These calculated values have been blurred a little, so none is exact

{"compound": "bixbyite Y2O3", "system": "K in interstitial configuration carrying total charge +1", "method": "approximate r2SCAN", "hopping barrier for long-range diffusion (in all three dimensions) [eV]": 0.87}
{"compound": "Al2O3", "system": "Fe on interstitial sites, q = +3, θ-phase, unpaired electrons: 5", "method": "approximate r2SCAN", "migration enthalpy (along [0 1 0]) [eV]": 0.71}
{"compound": "Sc2O3", "system": "interstitial Br atom [-1], bixbyite", "method": "approximate r2SCAN", "remark": "In r2SCAN a form with the displaced host atom further from the guest, or the host further rearranged, lies up to 1.2 eV below the lowest compact form", "migration barrier (in all three dimensions) [eV]": 1.4}
{"compound": "HfSiO4", "system": "interstitial H in charge state +1, zircon-type", "method": "approximate HSE06", "migration energy (along [0 0 1]) [eV]": 0.16}